Estimated by a model fitted to DFT

Q: What does ML-predicted r2SCAN+rVV10 give for ZrTe (11-20) deposited on SnO2 (100) (remark: this method failed a lab check: work of separation)?
A: The ideal work of separation (W_sep) is 2.58 J m⁻².